Machine-learning estimates, not calculations

With estimated r2SCAN meta-GGA, we obtain for the As–vacancy pair moving on the O sublattice in monoclinic hafnium oxide (singly negative) a migration barrier of 3.25 eV.

With ML-predicted HSE06 hybrid DFT, we obtain for the Cu interstitial next to a Zn-on-Si substitution (Cu_i–Zn_Si) in α-quartz silica a binding energy (positive if they attract) (Zn_Si(0) + Cu_i(+1) → Zn_Si–Cu_i(+1)) of 3.22 eV.

Calculations on a W-on-Zr substitution next to a F-on-O substitution (WZr–FO) in monoclinic zirconia (P2_1/c) with estimated HSE06 hybrid DFT yield a binding energy (positive if they attract) (F_O(+1) + W_Zr(+1) → F_O–W_Zr(+2)) of -0.2 eV.

Calculations on a Ti-on-Si substitution next to a Te-on-Si substitution (TiSi–TeSi) in 4H-silicon carbide (P6_3mc) with surrogate HSE06 hybrid DFT yield a binding energy (positive if they attract) (Fermi level at mid-gap) of 0.11 eV.

Calculations on the Be interstitial next to a Zn-on-Ga substitution (Be_i–Zn_Ga) in ZB gallium arsenide with ML-predicted HSE06 hybrid DFT yield a binding energy (positive if they attract) (between neutral defects) of 1.67 eV.

With ML-estimated HSE06 hybrid DFT, we obtain for P on Al's site next to a vacancy of Al in theta-Al2O3 (C2/m) (remark: shallow levels aren't counted) a transition level above valence band (-1/-3) of 5.68 eV.

Calculations on the N interstitial next to the F interstitial (N_i–F_i) in diamond cubic silicon with ML-estimated HSE06 hybrid DFT yield a binding energy (positive if they attract) (F_i(+1) + N_i(-1) → F_i–N_i(0)) of 2.15 eV.

With ML-estimated HSE06 hybrid DFT, we obtain for a Te vacancy next to a Si-on-Te substitution (VTe–SiTe) in zinc telluride (ZnTe) (F-43m) (remark: shallow levels aren't counted) a transition level above valence band (0/-2) of 1.55 eV.

With estimated HSE06 hybrid DFT, we obtain for the Li interstitial next to a Ti-on-Zn substitution (Li_i–Ti_Zn) in wurtzite zinc oxide a binding energy (positive if they attract) (Fermi level at mid-gap) of -0.97 eV.

With estimated HSE06 hybrid DFT, we obtain for Cu on B's site next to La on B's site in h-BN (P63/mmc) (remark: shallow levels aren't counted) a transition level below conduction band (-1/-2) of 2.05 eV.

With ML-predicted HSE06 hybrid DFT, we obtain for Ge on Hf's site next to Mg on Zr's site in HfZrO4 (Pc) (an ordered alloy) a binding energy (positive if they attract) (Ge_Hf(0) + Mg_Zr(0) → Ge_Hf–Mg_Zr(0)) of 0.79 eV.

Calculations on a W-on-Sn substitution next to an In-on-Sn substitution (WSn–InSn) in alpha-tin monoxide (P4/nmm) with estimated HSE06 hybrid DFT yield a binding energy (positive if they attract) (Fermi level at mid-gap) of 0.47 eV.